Estimated by a model fitted to DFT

With ML-estimated r²SCAN+rVV10, we obtain for P63/mmc Pr(0001) on Fd-3m HfMo2(100) a work of interfacial separation of 3.08 J/m².

Calculations on the YScO3(100)/LaN(100) interface with ML-estimated r²SCAN+rVV10 yield a work of interfacial separation of 1.04 J/m².

Calculations on La(111) in contact with Ta-ended Ta2N(10−11) with ML-estimated r²SCAN+rVV10 (remark: this method has passed no lab check, and failed one on pairs that react) yield a work of separation (WoS) of 3.29 J/m².

With ML-estimated r²SCAN+rVV10, we obtain for Fm-3m BaF2(111) on P21/c Bi2O3(010) a work of interfacial separation of 0.31 J/m².